Estimates from a network trained on simulations for known or invented materials (not simulated directly):

Within ML-r2SCAN meta-GGA, Pr3OsO7 (space group Cmcm) is found to have an electronic permittivity by r2SCAN of 5.4. Ba2Sc3Si2O8F5 (space group Pba2) was studied in ML-HSE06 hybrid DFT, where its electronic permittivity equals 2.9. BaSrCaH2S2 (space group I4mm) was studied in ML-r2SCAN meta-GGA, where its electronic permittivity by r2SCAN equals 4.3. RaZrO3 (space group Pm-3m) was studied in ML-HSEsol, where its electronic permittivity equals 4.3. CaZn2Fe(PO4)3 (space group Imma) was studied in ML-r2SCAN+U and PBEsol+U, where its electronic permittivity equals 3.6. Within ML-r2SCAN meta-GGA, HfRu(CN)6 (space group Fm-3m) is found to have an electronic permittivity by r2SCAN of 3.2. Sb2As3Se9 (space group P21/c) was studied in ML-HSE06 hybrid DFT, where its electronic permittivity equals 10. Within ML-r2SCAN meta-GGA, Mg3Nb2O8 (space group P-3) is found to have an electronic permittivity by r2SCAN of 3.4. CsBiGeS4 (space group P21) was studied in ML-r2SCAN meta-GGA, where its electronic permittivity by r2SCAN equals 5.3. Ca3Mg3GeSe8S2 (space group P-1) was studied in ML-HSE06 hybrid DFT, where its electronic permittivity equals 6.2. YTa2O5N (space group Pna21) was studied in ML-r2SCAN+U and HSE06, where its electronic permittivity equals 5.1. CsH3PO3F (space group P21/c) was studied in ML-r2SCAN meta-GGA, where its electronic permittivity equals 2.2. Within ML-HSE06 hybrid DFT, La2PtO4 (space group Cmce) is found to have an electronic permittivity of 5.4. Li4GdTm3Te8 (space group Pca21) was studied in ML-HSE06 hybrid DFT, where its electronic permittivity equals 7.2. Within ML-r2SCAN meta-GGA, Li6ScCuSb2S8 (space group P4/nmm) is found to have an electronic permittivity of 9. Within ML-HSE06 hybrid DFT, Na4BeCdO4 (space group P21) is found to have an electronic permittivity of 2.9.